# A fitted model's guesses for real and hypothetical materials (not calculations)

We ran ML-DFT (r2SCAN) on a Tc3Ti/HfO2 gate stack (remark: a learned potential made the glass) and found that its work of adhesion W_ad for rigid separation is 3.0 J m-2.
When the (110) surface of cubic MnFeSi2 (Fm-3m) is calculated with an ML model of the study of adsorption in HSE06+D4 (starting from r2SCAN's structures), the E_ads(S) from HSE06+D4 is -1.8 eV.
We ran an ML model of the study of a defect (r2SCAN, against HSE06's band edges) on an O monovacancy in tetragonal Ti2SiO6 (P42/mcm) (remark: further charges may be stable) and found that its E_form (mid-gap Fermi level, growth conditions favoring the defect) is -1.4 eV.
When CaNi6ZnO8 (P21) (at 300 K) is calculated with ML-DFT (r2SCAN), the k_L (no isotope scattering) is 10 W/m-K.
We ran ML-DFT (r2SCAN) on crystalline Cr3Al on amorphous Al2O3 (remark: a learned potential made the glass) and found that its work of adhesion W_ad for rigid separation is 2.3 J m-2.
When Pca21 HfO2(100) on Pnma Ba3GeO(010) is calculated with ML-r2SCAN+rVV10 (remark: this method failed a lab check), the work of separation per unit area is 1.3 J m-2.
When HfNbSiOx glass (Hf:Nb:Si = 57:24:19) is calculated with ML-r2SCAN+rVV10 (remark: a learned potential made the glass), the per-atom formation energy is -3.3 eV atom⁻¹.
We ran ML-DFT (r2SCAN) on TiSiTaOx glass (Ti:Si:Ta = 75:14:11) (remark: a learned potential made the glass) and found that its static relative permittivity ε_r is 22.